Surrogate-model predictions

{"compound": "α-quartz GeO2", "system": "Cl–C complex (Cl_i–C_i)", "method": "surrogate hybrid DFT (HSE06)", "binding energy of the complex for C_i^• + Cl_i^× -> (C_i–Cl_i)^• (positive means attraction) [eV]": 2.53}
{"compound": "4H-CSi", "space_group": "P6_3mc, hexagonal", "system": "F–Au complex (F_Si–Au_Si)", "method": "estimated hybrid DFT (HSE06)", "binding energy of the complex for Au_Si′′ + F_Si′ -> (Au_Si–F_Si)′′′ (positive means attraction) [eV]": 0.96}
{"compound": "baddeleyite-type HfO2", "system": "Ta–P complex (Ta_Hf–P_Hf)", "method": "ML-predicted hybrid DFT (HSE06)", "binding energy of the complex for Fermi energy at mid-gap (positive means attraction) [eV]": 0.19}
{"compound": "bixbyite In2O3", "system": "K–W complex (K_i–W_In)", "method": "surrogate hybrid DFT (HSE06)", "binding energy of the complex for Fermi level at the host's own trapped hole's level (positive means attraction) [eV]": -1.01}
{"compound": "beta-N4Si3", "system": "Be–Y complex (Be_i–Y_Si)", "method": "ML-hybrid DFT (HSE06)", "binding energy of the complex for Y_Si′ + Be_i^× -> (Y_Si–Be_i)′ (positive means attraction) [eV]": 0.55}
{"compound": "InP", "system": "O–F complex (O_P–F_P)", "method": "surrogate hybrid DFT (HSE06)", "binding energy of the complex for F_P^× + O_P^• -> (F_P–O_P)^• (positive means attraction) [eV]": 0.76}
{"compound": "MgO", "system": "Ti–C complex (Ti_Mg–C_O)", "method": "ML-hybrid DFT (HSE06)", "binding energy of the complex for C_O^× + Ti_Mg^• -> (C_O–Ti_Mg)^• (positive means attraction) [eV]": 1.87}
{"compound": "h-BN", "space_group": "P63/mmc", "system": "Nb on B's site next to a vacancy of B", "method": "ML-estimated hybrid DFT (HSE06)", "binding energy of the complex for Nb_B^•• + Vac_B′ -> (Nb_B–Vac_B)^• (positive means attraction) [eV]": 4.21}
{"compound": "A-type La2O3", "system": "Fe–Sr complex (Fe_i–Sr_La)", "method": "ML-predicted hybrid DFT (HSE06)", "binding energy of the complex for Sr_La′ + Fe_i^••• -> (Sr_La–Fe_i)^•• (positive means attraction) [eV]": 0.71}
{"compound": "rutile (O2Ti)", "system": "Fe–C complex (Fe_Ti–C_O)", "method": "surrogate hybrid DFT (HSE06)", "binding energy of the complex for C_O^• + Fe_Ti′ -> (C_O–Fe_Ti)^× (positive means attraction) [eV]": 0.68}
{"compound": "β-Ga2O3", "system": "Si–P complex (Si_Ga–P_Ga)", "method": "ML-estimated hybrid DFT (HSE06)", "binding energy of the complex for Fermi level at the host's own trapped hole's level (positive means attraction) [eV]": -0.48}
{"compound": "cubic O3Sc2", "system": "Nb–Cd complex (Nb_Sc–Cd_Sc)", "method": "estimated hybrid DFT (HSE06)", "binding energy of the complex for Cd_Sc′ + Nb_Sc^•• -> (Cd_Sc–Nb_Sc)^• (positive means attraction) [eV]": 0.7}
{"compound": "Ge", "system": "K–In complex (K_i–In_Ge)", "method": "ML-hybrid DFT (HSE06)", "binding energy of the complex for In_Ge′ + K_i^• -> (In_Ge–K_i)^× (positive means attraction) [eV]": 0.43}
{"compound": "α-Al2O3", "system": "Zr–Lu complex (Zr_Al–Lu_Al)", "method": "ML-estimated hybrid DFT (HSE06)", "binding energy of the complex for Lu_Al^× + Zr_Al^× -> (Lu_Al–Zr_Al)^× (positive means attraction) [eV]": 0.4}
{"compound": "HfZrO4", "space_group": "Pc", "system": "Mg on Hf's site next to Zn on Zr's site, an ordered alloy", "method": "surrogate hybrid DFT (HSE06)", "binding energy of the complex for Mg_Hf^× + Zn_Zr′ -> (Mg_Hf–Zn_Zr)′ (positive means attraction) [eV]": 1.2}
{"compound": "cubic diamond (C)", "system": "complex of a vanadium substitutional and a Sn substitutional", "method": "ML-predicted hybrid DFT (HSE06)", "binding energy of the complex for Sn_C^× + vanadium_C^• -> (Sn_C–vanadium_C)^• (positive means attraction) [eV]": 0.08}